Crystal  Functional  Remark  Electron barrier [eV]
TiIr3/Si (100)  ML-r2SCAN with HSE06 band edges  this method failed a lab check  0.6
Pd5In3 on Si(110), with segregated Pt  ML-r2SCAN with HSE06 band edges  this method failed a lab check  0.7
Lu3Si5/c-BN (001)  ML-r2SCAN with HSE06 band edges  this method failed a lab check  3.3
IrGe/Ge (100)  ML-r2SCAN with HSE06 band edges  this method failed a lab check  0.7
Ti2AlC/Ge (111)  ML-r2SCAN with HSE06 band edges  this method failed a lab check  0.5
Fe3Sn on SiGe(001)  ML-r2SCAN with HSE06 band edges  this method failed a lab check  0.7
Cu2Sb on c-BN(001)  ML-r2SCAN with HSE06 band edges  this method failed a lab check  3.3
CaGe/InGaAs2 (001)  ML-r2SCAN with HSE06 band edges  this method failed a lab check  -0.4
WC/Si (100), with Zr segregated at the interface  ML-r2SCAN with HSE06 band edges  this method failed a lab check  0.4
Pd3Pb/Si (111), with Se segregated at the interface  ML-r2SCAN with HSE06 band edges  this method failed a lab check  0.5
TiRe on Si(001)  ML-r2SCAN with HSE06 band edges  this method failed a lab check  0.3
Ni2In on CdTe(001)  ML-r2SCAN with HSE06 band edges  this method failed a lab check  0.3